Machine-learning estimates, not calculations

## Im-3m Nb(110) on F-43m ZnSe(110)
ML-r2SCAN+rVV10 results
remark: this method failed a lab check: work of separation
ideal work of separation: 2.1 J/m^2

## film of TaSi2 (10-10) on Mo3Al2C (110)
ML-r2SCAN+rVV10 results
ideal work of separation: 4.4 J/m^2

## Im-3m Nb(110) on Cmc21 Al4CO4(010)
ML-r2SCAN+rVV10 results
remark: this method failed a lab check: work of separation
ideal work of separation: 1.8 J/m^2

## film of ZrTe3 (001) on SrBi2Ta2O9 (100)
ML-r2SCAN+rVV10 results
remark: this method failed a lab check: work of separation
ideal work of separation: 0.3 J/m^2

## P63/mmc Zr(10-10) on Im-3m Li(110)
ML-r2SCAN+rVV10 results
ideal work of separation: 1.7 J/m^2

## film of Ag (110) on Pt (110)
ML-r2SCAN+rVV10 results
ideal work of separation: 3.9 J/m^2

## film of Nb5Si3 (110) on hexagonal Co (0001)
ML-r2SCAN+rVV10 results
ideal work of separation: 4 J/m^2

## Fm-3m Ca(110) on Fd-3m YPt2(111)
ML-r2SCAN+rVV10 results
ideal work of separation: 2.5 J/m^2

## film of tetragonal MoO2 (001) on Ba2PbO4 (001)
ML-r2SCAN+rVV10 results
remark: this method failed a lab check: work of separation
ideal work of separation: 1.4 J/m^2

## film of CoAl (110) on Pb2ZrTiO6 (110) [perovskite (100)]
ML-r2SCAN+rVV10 results
remark: this method failed a lab check: work of separation
ideal work of separation: 1.7 J/m^2

## W(110) on In2O3(11−20) (corundum structure)
ML-r2SCAN+rVV10 results
remark: this method failed a lab check: a work of adhesion's change between two substrates
ideal work of separation: 3.2 J/m^2

## film of CoAl (110) on WS2 (0001)
ML-r2SCAN+rVV10 results
remark: this method failed a lab check: work of separation
ideal work of separation: 0.9 J/m^2

## film of ZrS (001) on MgAl2O4 (100)
ML-r2SCAN+rVV10 results
remark: this method failed a lab check: work of separation
ideal work of separation: 1.4 J/m^2

## film of ScSe (100) on NbGa3 (112)
ML-r2SCAN+rVV10 results
ideal work of separation: 1.5 J/m^2

## film of Nb3Pt (100) on rock-salt NbN (100)
ML-r2SCAN+rVV10 results
ideal work of separation: 3.3 J/m^2

## film of AlB2 (10-11) on Ti6O (0001)
ML-r2SCAN+rVV10 results
ideal work of separation: 4.7 J/m^2

## film of Sr (0001) on GdVO4 (100)
ML-r2SCAN+rVV10 results
remark: this method failed a lab check: work of separation
ideal work of separation: 1.8 J/m^2

## film of W2C (010) on Nb5Ge3 (110)
ML-r2SCAN+rVV10 results
ideal work of separation: 5.1 J/m^2

## CuAu (101)/MoC (10−11) stack
ML-r2SCAN+rVV10 results
remark: this method has passed no lab check, and failed one on pairs that react
ideal work of separation: 2.8 J/m^2

## film of cubic CdSe (110) on RbTmO2 (10-14)
ML-r2SCAN+rVV10 results
ideal work of separation: 0.5 J/m^2

## film of Cu2MgSiSe4 (110) on CaO (100)
ML-r2SCAN+rVV10 results
ideal work of separation: 0.6 J/m^2

## Pt3Sn(111) on MoC(10−11) (tungsten carbide structure)
ML-r2SCAN+rVV10 results
remark: this method has passed no lab check, and failed one on pairs that react
ideal work of separation: 3.4 J/m^2

## film of V (110) on LiPb (10-11)
ML-r2SCAN+rVV10 results
ideal work of separation: 2.4 J/m^2

## film of SrMg (100) on NbAs (101)
ML-r2SCAN+rVV10 results
ideal work of separation: 2.4 J/m^2